Machine-learning estimates, not calculations

## diamond (carbon), (Zn_C + Mg_C) complex
surrogate HSE results
remark: shallow levels aren't counted
trap level E_t − E_v (+1/0): 0.87 eV

## zincite (zinc oxide), (Be_i + Ag_Zn) complex
ML-estimated HSE results
binding energy (Ag_Zn[−1] + Be_i[+2] -> (Ag_Zn–Be_i)[+1], > 0 is attractive): 1.71 eV

## α-germanium, (Fe_i + B_Ge) complex
estimated HSE results
binding energy (B_Ge[−1] + Fe_i[+1] -> (B_Ge–Fe_i)[0], > 0 is attractive): 0.47 eV

## 4H-silicon carbide, (F_i + B_C) complex
ML-estimated HSE results
binding energy (neutral pair from neutral constituents, > 0 is attractive): 3.18 eV